Values estimated by a neural network for real and hypothetical materials

When amorphous aluminum titanium strontium oxide (Ti/(Al+Ti+Sr) = 0.32, Sr/(Al+Ti+Sr) = 0.1) is calculated with ML-r²SCAN with HSE06's shift (remark: a learned potential made the glass; this method failed a lab check), the estimated Tauc gap is 4.4 eV.